Calculated results with some random noise added

GaN, B-Li pair (B$_\text{Ga}$–Li$_\text{Ga}$) / approximate HSE06 / pair binding energy (positive means attraction) for neutral defects 0.34 eV
ferroelectric orthorhombic HfO$_{2}$, F-Ti pair (F$_\text{O}$–Ti$_\text{Hf}$) / approximate HSE06 / pair binding energy (positive means attraction) for F$_\text{O}^{+}$ + Ti$_\text{Hf}^{0}$ → (F$_\text{O}$-Ti$_\text{Hf}$)$^{+}$ 0.06 eV
cubic Sc$_{2}$O$_{3}$, Mg-N pair (Mg$_\text{Sc}$–N$_\text{O}$) / approximate HSE06 / pair binding energy (positive means attraction) for Mg$_\text{Sc}^{-}$ + N$_\text{O}^{+}$ → (Mg$_\text{Sc}$-N$_\text{O}$)$^{0}$ 0.82 eV
α-quartz SiO$_{2}$ [#154], C-P pair (C$_\text{O}$–P$_\text{Si}$) / approximate HSE06 / pair binding energy (positive means attraction) for neutral defects 3.7 eV
β-Ga$_{2}$O$_{3}$ [#12], Fe-In pair (Fe$_\text{Ga}$–In$_\text{Ga}$) / approximate HSE06 / pair binding energy (positive means attraction) for Fermi energy at mid-gap 0.04 eV
monoclinic ordered Hf$_{0.5}$Zr$_{0.5}$O$_{2}$ [#7], C-vacancy pair (C$_\text{O}$–V$_\text{O}$), ordered alloy structure / approximate HSE06 (remark: the host may rearrange around C_O–v_O(+6); C_O–v_O(+6) may not be converged; the host may rearrange around C_O(+4)) / pair binding energy (positive means attraction) for C$_\text{O}^{4+}$ + V$_\text{O}^{2+}$ → (C$_\text{O}$-V$_\text{O}$)$^{6+}$ -0.85 eV
θ-Al2O3 [C2/m], F on O's site next to N on O's site / approximate HSE06 / pair binding energy (positive means attraction) for F$_\text{O}^{+}$ + N$_\text{O}^{-}$ → (F$_\text{O}$-N$_\text{O}$)$^{0}$ 0.95 eV
rutile SnO$_{2}$, Ta-vacancy pair (Ta$_\text{Sn}$–V$_\text{Sn}$) / approximate HSE06 (remark: the host may rearrange around Ta_Sn–v_Sn(0); Ta_Sn–v_Sn can rearrange into a lower defect; the host may rearrange around v_Sn(-1); v_Sn can rearrange into a lower defect) / pair binding energy (positive means attraction) for Ta$_\text{Sn}^{+}$ + V$_\text{Sn}^{-}$ → (Ta$_\text{Sn}$-V$_\text{Sn}$)$^{0}$ 2.02 eV